Cr2GdK2RbO8 (space group C2, monoclinic) was studied in ML-HSE06, where its estimated E_gap equals 2.20 eV.

Ru11TeO47Cl (space group P1, triclinic) was studied in ML-HSE06, where its estimated E_gap equals 1.53 eV.

Within ML-HSE06, ZnMgSi2As4 (space group I-4, tetragonal) is found to have an estimated E_gap of 1.80 eV.

GeAsS3 (space group Cm) was studied in ML-HSEsol, where its estimated E_gap equals 1.25 eV.